Estimates from a network trained on simulations for possibly hypothetical materials (not first-principles results)

We ran ML-DFT-r2SCAN on Na2O6PRbZr(1-10) surface in No. 1 and found that its valence band maximum below the vacuum level is 4.33 eV.
When the (10-11) surface of LiMgTiSbO6 in R3 is calculated with ML-r2SCAN+D4, the valence band maximum below the vacuum level is 6.67 eV.
When CsO3Pa(211) surface in No. 221 is calculated with ML-r2SCAN+rVV10, the valence band maximum below the vacuum level is 5.01 eV.
We ran ML-DFT-r2SCAN on Fe15GdInO48Si15(011) surface in No. 1 and found that its valence band maximum below the vacuum level is 4.36 eV.
We ran ML-r2SCAN+rVV10 on O2Se4W3(001) surface in No. 63 and found that its valence band maximum below the vacuum level is 5.42 eV.
When FeLiMn2O4(102) surface in No. 121 is calculated with ML-r2SCAN+U, the valence band maximum below the vacuum level is 4.21 eV.
When AsSeTe(30-1) surface in No. 12 is calculated with ML-DFT-r2SCAN, the valence band maximum below the vacuum level is 4.90 eV.
We ran ML-r2SCAN+rVV10 on As2SSe2(0001) surface in No. 166 and found that its valence band maximum below the vacuum level is 5.49 eV.
We ran ML-r2SCAN+rVV10 on the (110) surface of CdAl2SiAs4 in Pmmm and found that its valence band maximum below the vacuum level is 5.38 eV.
We ran ML-r2SCAN+rVV10 on the (001) surface of CsCdInS3 in Cmcm and found that its valence band maximum below the vacuum level is 5.05 eV.
When Cu6Mn3O14Sr3W(10-10) surface in No. 164 is calculated with ML-DFT-r2SCAN, the valence band maximum below the vacuum level is 3.91 eV.
When the (100) surface of HgAl2SiP4 in I-4 is calculated with ML-DFT-r2SCAN, the valence band maximum below the vacuum level is 5.55 eV.
We ran ML-DFT-r2SCAN on Ho2PbTe4(103) surface in No. 10 (remark: 4f levels left out) and found that its valence band maximum below the vacuum level is 5.19 eV.
We ran ML-r2SCAN+rVV10 on B2Ca3O6(011) surface in No. 2 and found that its valence band maximum below the vacuum level is 5.24 eV.
When MgP2Rb4(02-21) surface in No. 166 is calculated with ML-DFT-r2SCAN, the valence band maximum below the vacuum level is 2.06 eV.
We ran ML-DFT-r2SCAN on BaCaS2(0001) surface in No. 166 and found that its valence band maximum below the vacuum level is 2.84 eV.